Machine-learning estimates for known or invented materials.

barium uranium telluride (BaU2Te5) (space group #140) / ML-r2SCAN+rVV10 (remark: without LO-TO splitting) / top zone-centre optical mode: 156 cm^-1
palladium tin boride (Pd5Sn3B) (space group #193) / ML-r2SCAN, quasi-harmonic to first order / α_V/3 at 300 K (r2SCAN): 14.6 ppm/K
D019 Ti3Al(0001) on top of stannite-type Ag2ZnGeS4(001) / ML-r2SCAN+rVV10 (remark: this method failed a lab check) / work of separation (WoS): 2.53 J/m^2
Tm2Hg intermetallic (space group #62), (1 0 2) face / ML-r2SCAN+rVV10 / work function: 3.50 eV
MgRh6Ga5 intermetallic (space group #12) / ML-r²SCAN / predicted band gap: 0.00 eV
bilayer LaCdP2S6 / ML-r2SCAN+rVV10 (remark: this method failed a lab check) / reversible work of separation per unit interface area: 0.256 J/m^2
AgIr/a-HfO2 / ML-r²SCAN (remark: a learned potential made the glass; this method failed a lab check) / effective workfunction Φ_eff: 4.10 eV
Sr2Al5Ga5 intermetallic (space group #51) / ML-r2SCAN+rVV10 / predicted band gap: 0.00 eV